Predictions of a model fitted to DFT for possibly hypothetical materials.

At the ML-DFT (r2SCAN) level, a PtZr/a-Al₂O₃ stack (remark: a learned potential made the glass) shows a W_sep (unrelaxed) of 2.83 J/m^2.
At the ML-DFT (r2SCAN) level, a Pd₃Cr/a-ZrO₂ stack (remark: a learned potential made the glass) shows a W_sep (unrelaxed) of 1.65 J/m^2.
At the ML-DFT (r2SCAN) level, a crystalline Hf₃ZrN₄/a-ZrO₂ stack (remark: a learned potential made the glass) shows a W_sep (unrelaxed) of 2.94 J/m^2.
According to ML-DFT (r2SCAN), a largely disordered CaCu/a-Al₂O₃ stack, with 2 interfacial O atoms per nm² (remark: a learned potential made the glass) has a W_sep (unrelaxed) of 2.96 J/m^2.
According to ML-DFT (r2SCAN), a largely disordered PbZn/a-Al₂O₃ stack, with 7 interfacial O atoms per nm² (remark: a learned potential made the glass) has a W_sep (unrelaxed) of 2.62 J/m^2.
At the ML-DFT (r2SCAN) level, a Ru₃Ni/a-ZrO₂ stack (remark: a learned potential made the glass) shows a W_sep (unrelaxed) of 2.05 J/m^2.
At the ML-DFT (r2SCAN) level, an In₃Mn/a-Al₂O₃ stack (remark: a learned potential made the glass) shows a W_sep (unrelaxed) of 0.42 J/m^2.
At the ML-DFT (r2SCAN) level, a FeTa/a-HfO₂ stack (remark: a learned potential made the glass) shows a W_sep (unrelaxed) of 3.28 J/m^2.
According to ML-DFT (r2SCAN), a largely disordered IrTi/a-Al₂O₃ stack, with 7 interfacial O atoms per nm² (remark: a learned potential made the glass) has a W_sep (unrelaxed) of 2.97 J/m^2.
According to ML-DFT (r2SCAN), a crystalline Nb₃Os/a-ZrO₂ stack (remark: a learned potential made the glass) has a W_sep (unrelaxed) of 3.55 J/m^2.
At the ML-DFT (r2SCAN) level, a crystalline Si₃Sr/a-SiO₂ stack (remark: a learned potential made the glass) shows a W_sep (unrelaxed) of 1.48 J/m^2.
According to ML-DFT (r2SCAN), a crystalline MoPb/a-HfO₂ stack, with 2 interfacial O atoms per nm² (remark: a learned potential made the glass) has a W_sep (unrelaxed) of 1.49 J/m^2.